Neural-network predictions

formula; symmetry; functional; free-carrier plasma frequency [eV]
Au3MoTi4; No. 123; ML-r2SCAN; 3.76
Ta2AgSe2S4; No. 12; ML-r2SCAN+rVV10; 2.20
Ni2MnGa; P4/mmm; ML-r2SCAN; 5.42
GaRuBi2; No. 123; ML-r2SCAN; 5.25
InNiMg4; No. 15; ML-r2SCAN; 4.30
Pd2Ni2CuZn6Ca11; No. 13; ML-r2SCAN; 3.01
Zr2FeLiCu2In2; P-4m2; ML-r2SCAN; 2.82
PtMoFe6Mn8Ta5; No. 25; ML-r2SCAN; 2.07